Within ML-r2SCAN meta-GGA, monoclinic La1 N1 O5 Sr1 Ti2 in Pc, no. 7 is found to have an effective mass (holes) of 1.75 m_e.
Within ML-r²SCAN+rVV10, rhombohedral Ce1 H2 I2 in R-3m, no. 166 is found to have an effective mass (holes) of 1.61 m_e.
orthorhombic As1 Te1 Y1 in Pnma, no. 62 was studied in ML-r²SCAN+rVV10, where its effective mass (holes) equals 0.39 m_e.
monoclinic K3 Li1 O6 Ru2 in C2/m, no. 12 was studied in ML-r2SCAN meta-GGA, where its effective mass (holes) equals 11.5 m_e.
monoclinic Cd4 Mn1 Se5 in C2/m, no. 12 was studied in ML-r2SCAN meta-GGA, where its effective mass (holes) equals 0.66 m_e.
rhombohedral Al1 B2 In1 O6 in R-3, no. 148 was studied in ML-r2SCAN meta-GGA, where its effective mass (holes) equals 2.43 m_e.
monoclinic Ca3 O12 Pb4 Sr1 in Pm, no. 6 was studied in ML-r²SCAN+U, where its effective mass (holes) equals 2.12 m_e.
Within ML-r²SCAN+U, trigonal Cr1 Cs4 F10 Tl1 V1 in P3m1, no. 156 is found to have an effective mass (holes) of 44 m_e.